crystal	symmetry	system	method	remark	result
amorphous In96W4 oxide	-	-	ML-r2SCAN+rVV10	a learned potential made the glass	Young's modulus 106 GPa
Ca5Te4P12Se10	Amm2	-	ML-r2SCAN+rVV10	-	hole mass 1.0 m_e
film of CuAu(110) on polar orthorhombic ZrO₂(100)	-	-	ML-r2SCAN+rVV10 with HSE06 band edges	this method failed a lab check	electron barrier 1.4 eV
Ir(110)/ML Bi₂Se₃	-	-	ML-r2SCAN+rVV10	-	unrelaxed work of separation 3.4 J/m²
Ni(110)/ML antimonene	-	-	ML-r2SCAN+rVV10 with HSE06 band edges	this method failed a lab check	electron barrier 1.0 eV
NiGeP₂	I4̄2d	-	ML-GW (G0W0@r2SCAN)	-	predicted band gap 0.3 eV
Fm-3m Co(110) on F-43m InP(111)A, fit 3	-	-	ML-r2SCAN+rVV10	this method failed a lab check	work of separation 2.9 J/m²
Na₂SO₄	Fd3̄m	V_Na migration, ion charge: 2, path: the easiest	ML-HSE06 on a learned potential's paths	-	migration barrier 0.3 eV